La$_2$Zn$_2$Cl (lanthanum zinc chloride) in R$\bar{3}$m by ML-HSE06 → estimated electronic band gap 0.00 eV